# A fitted model's guesses (not simulated directly)

compound, symmetry, functional, L*
Ti2NiPtC, P4/mmm, ML-r²SCAN, 76.6
Ba9Ga2Ni6Sb8, R-3, ML-r²SCAN, 67.4
CdBi3Si, I4mm, ML-r²SCAN, 83.3
ZrTa2Ti2Mo4, C2/c, ML-r²SCAN, 80.3
LaPt2ZnSi, P4/nmm, ML-r²SCAN, 73.7
SYAg2Sb4, P4mm, ML-r²SCAN+rVV10, 77.3
TiTe9Ga2, P4/mmm, ML-r²SCAN, 79.9
NbAgZn2Ni, Imm2, ML-r²SCAN, 78.6